## La6YTe4As (space group Im-3m, cubic)
ML-r2SCAN+rVV10 results
volume: 32 Å³ per atom